Estimated by a model fitted to DFT

ML-predicted r2SCAN predicts that the +1 state of interstitially diffusing Y in C (Fd-3m) (diamond-cubic) has an energy barrier for diffusion (excluding formation) of 2.95 eV. ML-estimated r²SCAN predicts that diffusion of interstitial vanadium in HfO2 (No. 14) (monoclinic, doubly positive) has a migration barrier of 2.87 eV. ML-HSE06 gives K migration by the interstitial mechanism in InP (F-43m) (zinc-blende, charge +1) a migration barrier of 1.19 eV. ML-estimated r2SCAN gives Hf_i^+2 in Si (Fd-3m) (diamond-cubic) a migration barrier of 1.91 eV. ML-predicted r2SCAN predicts that interstitial Ta atoms carrying total charge 0 in zinc-blende ZnSe has a rate-limiting migration barrier of 1.22 eV. ML-estimated HSE06 predicts that interstitial As, q = +1 in In2O3 (bixbyite) has a kinetic barrier to long-range diffusion of 1.25 eV. surrogate r2SCAN predicts that tantalum migration by the vacancy mechanism in CaF2 (Fm-3m) (fluorite-type, on Ca's site, paired with a vacancy of Ca, charge +1) has a migration barrier of 3.1 eV. ML-r2SCAN gives the Cl_O-V_O pair in charge state +3 in ZrO2 (tetragonal) an energy barrier for diffusion (excluding formation) of 1.24 eV. estimated r2SCAN predicts that interstitially diffusing Au [+1] in WSe2 (bulk 2H) has a diffusion barrier of 0.78 eV. surrogate r2SCAN predicts that K(i) [+1] in bulk hexagonal BN has an energy barrier for diffusion (excluding formation) of 0.28 eV. ML-predicted HSE06 predicts that Pd atom at an interstitial site, q = 0 in anatase TiO2 has a hopping barrier for long-range diffusion of 0.86 eV. estimated HSE06 predicts that the interstitial Mo atom with charge 0 in GeO2 (α-quartz) has a hopping barrier for long-range diffusion of 1.44 eV.